C2H5N4F (P21) by ML-r2SCAN+rVV10 shifted to the HSE06 gap -> birefringence at a wavelength of 589 nm 0.232
rhombohedral Sc4AlPtRe2 (R-3m, No. 166) by ML-r²SCAN -> ε_2 at 3 eV excluding the intraband (Drude) term 14.4
Sr3Zn2CdO6 (P21/c), interstitial O by ML-HSE06 (remark: further charges may be stable) -> (+/0) defect level below the bottom of the conduction band 2.92 eV
La2NiIrN2 (P42/mnm) by ML-r²SCAN -> longitudinal speed of sound 5.02 km/s
monoclinic Nb2Mo8Ga (C2/m, No. 12) by ML-r²SCAN -> Θ_D 413 K
AlOF (P4/nnc), at 300 K by ML-r2SCAN+rVV10 -> median relaxation time τ of the heat carriers 3.13 ps
monoclinic Y8Ag2In (C2/m, No. 12) by ML-r²SCAN -> lowest free-carrier plasma energy 1.53 eV
triclinic KHTeO3 (P-1, No. 2), temp. 300 K by ML-r²SCAN -> phonon frequency at which cumulative κ_lat reaches 50% of the total 38.8 cm^-1
tetragonal K3Cd2Cl7 (I4/mmm, No. 139) by ML-r2SCAN+rVV10 -> ab-plane hole mass 1.24 m₀
tetragonal RbNa2Pb2Cl7 (I4/mmm, No. 139) by ML-r2SCAN+SOC -> spin-splitting strength α in the conduction band 0.0000 eV Å
a-Se-Te-Ge (25 at.% Te and 20 at.% Ge, balance Se) by ML-r2SCAN+rVV10 (remark: a learned potential made the glass) -> average distance between bonded atoms 2.470 Å
orthorhombic Sb5WFeC5 (Cmmm, No. 65) by ML-r²SCAN -> energy advantage of parallel spin alignment over the best alternative arrangement -24 meV per magnetic atom
monoclinic YMg3PdW (P21/m, No. 11) by ML-r²SCAN -> elastic stiffness constant C66 37.7 GPa
monoclinic Ca6Ir21Pd5Pt7 (C2, No. 5) by ML-r²SCAN (remark: probably metallic, and in good metals electrons carry most of the heat) -> minimum lattice thermal conductivity κ_min 0.782 W/m·K
SiGe(110) on an InSe(0001) [P-6m2] substrate by ML-r2SCAN+rVV10 -> interface dipole potential 0.01 eV
tetragonal BaLa2S4 (I-42d, No. 122) by ML-r2SCAN+SOC -> spin-splitting strength α in the conduction band 0.0579 eV Å
orthorhombic Y4AlS3 (Cmmm, No. 65) by ML-r²SCAN -> R(650 nm) 46.9 %
monoclinic ScU2Ga3 (C2/m, No. 12) by ML-r²SCAN -> ρλ along the worst axis 46.8 ×10⁻¹⁶ Ω m²
C12H14NaN7O3 (C2/c) by ML-r2SCAN+rVV10 -> energy offset of the second conduction band from the first 0.00 eV
triclinic Bi2Au6Se3S9 (P1, No. 1) by ML-r2SCAN and r2SCAN+rVV10 -> below-bandgap Fresnel reflectance 0.298
orthorhombic Sc4In3Zr (Pmma, No. 51) by ML-r²SCAN -> elastic stiffness constant C11 118 GPa
SrI7 (P21/c) by ML-r2SCAN shifted to the HSE06 gap -> refractive index in the long-wavelength limit 2.53
orthorhombic Tm(SeO3)Cl (Pnma, No. 62), (001) facet by ML-r²SCAN -> occupied surface-state level above the bulk VBM 0.96 eV
tetragonal Ca2MgZnN (P4/mmm, No. 123) by ML-r²SCAN -> ω_p,max 3.91 eV